Estimated by a model fitted to DFT

ML-predicted r2SCAN+rVV10 run on CuZn (110)/rutile-type MgF2 (100) stack (remark: this method failed a lab check: a work of adhesion's change between two substrates) finished: work of interfacial separation per unit area = 0.3 J m-2
ML-predicted r2SCAN+rVV10 run on Th (110) [Fm-3m] on a NiGe (001) [Pnma] substrate finished: interface separation energy = 3 J m-2
ML-predicted r2SCAN+rVV10 run on Hf5Ge3 (10-10) [P63/mcm] on a LaRu2 (100) [Fd-3m] substrate finished: interface separation energy = 3.7 J m-2
ML-predicted r2SCAN+rVV10 run on Ag (100) [Fm-3m] on an InTe (100) [Fm-3m] substrate finished: interface separation energy = 1.2 J m-2